Calculated results with some random noise added

According to approximate HSE06, B at a C site next to a Mg_Si substitution in 4H-SiC (remark: B_C–Mg_Si(+3) can rearrange into a lower defect; B_C–Mg_Si can rearrange into a lower defect) has a E_C − ε(+3/-1) of 2.73 eV.
According to approximate HSE06, Hf substituting for Al paired with Sc in place of one Al atom in wurtzite AlN has an energy of the 0/-1 transition below the conduction band bottom of 0.26 eV.
At the approximate HSE06 level, a single B atom replacing Si as a nearest neighbour of Sn occupying one Si site in alpha-quartz SiO2 [P3221] shows a charge transition level (0/-1) below the conduction band minimum of 5.98 eV.
At the approximate HSE06 level, the nearest-neighbour pair of one La atom in place of a host Hf atom and Ta on the Hf sublattice in polar orthorhombic HfO2 (remark: some electrons of La_Hf–Ta_Hf(-5) may be the host's own; La_Hf–Ta_Hf(-5) may not be converged; some electrons of La_Hf–Ta_Hf(-6) may be the host's own; La_Hf–Ta_Hf(-6) may not be converged) shows a transition level below conduction band (-5/-6) of 0.38 eV.